Machine-learning estimates, not calculations

| Compound | Symmetry | Case | Method | Remark | Result |
|---|---|---|---|---|---|
| wurtzite GaN | P63mc | Mn on Ga's site next to Mn on Ga's site | estimated HSE06 hybrid DFT | shallow levels aren't counted | transition level above valence band (0/-1) 1.69 eV |
| diamond (C) | - | H_C-v_C | estimated HSE06 hybrid DFT | shallow levels aren't counted | transition level above valence band (-2/-3) 4.88 eV |